Neural-network predictions for real and hypothetical materials (not calculations):

ML-r²SCAN predicts that V₃Cu₂Y (P6/mmm) (remark: without LO-TO splitting) has an ω_max(Γ) of 291 cm-1.